| Compound | Space group | Theory | Result |
|---|---|---|---|
| ZrHfTi | Cmcm | ML-r²SCAN | ε2^inter(2 eV) 28.1 |
| CuOsS3 | R3c | ML-r²SCAN | μ_0M_s 0.018 T |
| Nb4Zn21Au3 | Cmcm | ML-r²SCAN | ε2^inter(0.5 eV) 61 |
| ZrSn(AsO4)2 | C2/m | ML-r²SCAN | cohesive energy including spin-orbit coupling 4.99 eV per atom |